# Neural-network predictions

ML-DFT (r2SCAN) run on AlAsO4 [Cmcm], (112) surface finished: ionization potential = 8.16 eV
ML-DFT (r2SCAN) run on orthorhombic KClO4(011) surface finished: ionization potential = 7.35 eV
ML-r²SCAN+rVV10 run on Mg2TiO(PoO3)2ClH [P21], (001) surface finished: ionization potential = 6.92 eV
ML-r²SCAN+rVV10 run on Li2LuBiTe4(111) surface [#10] finished: ionization potential = 5.08 eV
ML-DFT (r2SCAN) run on In3BaF6(01-12) surface [#148] finished: ionization potential = 4.79 eV
ML-DFT (r2SCAN) run on Li2CdSiSe4(100) surface [#31] finished: ionization potential = 6.01 eV
ML-DFT (r2SCAN) run on InBa24Sb6I29 [C2/m], (100) surface finished: ionization potential = 3.37 eV
ML-r²SCAN+rVV10 run on Tc8SnSb7(110) surface [#198] finished: ionization potential = 4.83 eV
ML-DFT (r2SCAN) run on Hg3Ta2O6 [P21/c], (10-4) surface finished: ionization potential = 6.54 eV
ML-DFT (r2SCAN) run on KAlSb4(001) surface [#62] finished: ionization potential = 3.94 eV
ML-DFT (r2SCAN) run on Y4Ga2O9(10-1) surface [#14] finished: ionization potential = 5.74 eV
ML-r²SCAN+rVV10 run on K3TeSeSBr [Pm], (011) surface finished: ionization potential = 4.11 eV